A fitted model's guesses (not calculations)

When TlCs2Cl5 in Pmm2 is calculated with ML-r2SCAN+rVV10 shifted to the HSE06 gap, the refractive index at 589 nm (along c) is 1.84.

When Be3SiAs2Te2 in I-42d is calculated with ML-r2SCAN+rVV10 shifted to the HSE06 gap, the refractive index at 589 nm (along c) is 3.14.

When Mg13V9Ni2O24 in P-3m1 is calculated with ML-r2SCAN+U shifted to the HSE06 gap, the refractive index at 589 nm (along c) is 2.05.

When Mo2HfO8 in P-3m1 is calculated with ML-r2SCAN shifted to the HSE06 gap, the refractive index at 589 nm (along c) is 2.05.

When Ba9Mg4Zn2Cu6As12 in P-3m1 is calculated with ML-r2SCAN shifted to the HSE06 gap, the refractive index at 589 nm (along c) is 3.83.

When CsWPO6 in Ima2 is calculated with ML-r2SCAN shifted to the HSE06 gap, the refractive index at 589 nm (along c) is 1.94.

When Cu2FeMnSe4 in I-42m is calculated with ML-r2SCAN shifted to the HSE06 gap, the refractive index at 589 nm (along c) is 3.43.

We ran ML-r2SCAN+rVV10 shifted to the HSE06 gap on MgBaSe2 in Pmmn and found that its refractive index at 589 nm (along c) is 2.40.

When Zr3Al9BWO24 in P-3 is calculated with ML-r2SCAN shifted to the HSE06 gap, the refractive index at 589 nm (along c) is 1.96.

When Zn2RbBr5 in Cmcm is calculated with ML-r2SCAN+rVV10 shifted to the HSE06 gap, the refractive index at 589 nm (along c) is 1.86.

We ran ML-r2SCAN shifted to the HSE06 gap on Ca2LuBiO6 in R3 and found that its refractive index at 589 nm (along c) is 2.05.

We ran ML-r2SCAN shifted to the HSE06 gap on AuLiO2 in I4_122 and found that its refractive index at 589 nm (along c) is 2.45.

When PdSrCs2Cl2F6 in I4/mmm is calculated with ML-r2SCAN shifted to the HSE06 gap, the refractive index at 589 nm (along c) is 1.87.

We ran ML-r2SCAN shifted to the HSE06 gap on LaAuO in R-3m and found that its refractive index at 589 nm (along c) is 3.69.

We ran ML-r2SCAN shifted to the HSE06 gap on Cu4Cd4Al3SbS12 in P-1 and found that its refractive index at 589 nm (along c) is 2.75.

We ran ML-r2SCAN+rVV10 shifted to the HSE06 gap on Na4SiS4 in Cc and found that its refractive index at 589 nm (along c) is 1.97.

When In3AsS6 in P2_1/m is calculated with ML-r2SCAN+rVV10 shifted to the HSE06 gap, the refractive index at 589 nm (along c) is 3.10.

We ran ML-r2SCAN+rVV10 shifted to the HSE06 gap on Ag2NaCsCl4 in I-42m and found that its refractive index at 589 nm (along c) is 1.77.

We ran ML-r2SCAN shifted to the HSE06 gap on ScInN2 in P-1 and found that its refractive index at 589 nm (along c) is 2.88.

When CaAcNi3IO8 in Cm is calculated with ML-r2SCAN shifted to the HSE06 gap, the refractive index at 589 nm (along c) is 2.24.

When N4H16HgCl6 in P4/mnc is calculated with ML-r2SCAN+rVV10 shifted to the HSE06 gap, the refractive index at 589 nm (along c) is 1.77.

When Rb3Sc3HfS8 in R-3m is calculated with ML-r2SCAN+rVV10 shifted to the HSE06 gap, the refractive index at 589 nm (along c) is 2.24.

We ran ML-r2SCAN shifted to the HSE06 gap on Lu2Ba5O9Cl2 in P6_3/mmc and found that its refractive index at 589 nm (along c) is 1.88.

When VAsO4 in P3121 is calculated with ML-r2SCAN+U shifted to the HSE06 gap, the refractive index at 589 nm (along c) is 1.92.

When CuFeTeO6 in P42nm is calculated with ML-r2SCAN shifted to the HSE06 gap, the refractive index at 589 nm (along c) is 3.45.

We ran ML-r2SCAN shifted to the HSE06 gap on Cs3CaBa2F9 in P-3m1 and found that its refractive index at 589 nm (along c) is 1.49.

When CeBa2PoO6 in R-3 is calculated with ML-r2SCAN shifted to the HSE06 gap + SOC, the refractive index at 589 nm (along c) is 2.39.

We ran ML-r2SCAN+rVV10 shifted to the HSE06 gap on SnSr4O5 in I4 and found that its refractive index at 589 nm (along c) is 2.13.

When In2Hf3OF12 in R-3m is calculated with ML-r2SCAN shifted to the HSE06 gap, the refractive index at 589 nm (along c) is 1.78.

We ran ML-r2SCAN shifted to the HSE06 gap on Se2O11N2 in Pnma and found that its refractive index at 589 nm (along c) is 1.80.

We ran ML-r2SCAN shifted to the HSE06 gap on LiRb3B2F9 in P-3m1 and found that its refractive index at 589 nm (along c) is 1.37.

We ran ML-r2SCAN+rVV10 shifted to the HSE06 gap on YAgSrTe3 in Cmcm and found that its refractive index at 589 nm (along c) is 3.33.